tetragonal LaRhAsSb in P4/nmm, no. 129; ML-r2SCAN; formation energy per atom including spin-orbit coupling -1.06 eV per atom
CsRb3I8 in P21/m; ML-r²SCAN+rVV10; formation energy per atom including spin-orbit coupling -1.16 eV per atom
cubic AgPd$_{4}$Bi$_{12}$ in Im-3, no. 204; ML-r²SCAN+rVV10; formation energy per atom including spin-orbit coupling -0.08 eV per atom
cubic Mn$_{2}$V$_{3}$O$_{8}$ in P4$_{3}$32, no. 212; ML-r2SCAN; formation energy per atom including spin-orbit coupling -2.41 eV per atom
tetragonal NiPdPtAg in P4mm, no. 99; ML-r2SCAN; formation energy per atom including spin-orbit coupling -0.05 eV per atom
monoclinic In$_{3}$Ir$_{2}$Se$_{2}$ in C2/m, no. 12; ML-r²SCAN+rVV10; formation energy per atom including spin-orbit coupling -0.35 eV per atom
HfCuAlGe in P4/nmm; ML-r2SCAN; formation energy per atom including spin-orbit coupling -0.38 eV per atom
rhombohedral Mg$_{7}$Ga$_{2}$Ag$_{3}$Sn$_{2}$Pt$_{8}$ in R-3m, no. 166; ML-r2SCAN; formation energy per atom including spin-orbit coupling -0.58 eV per atom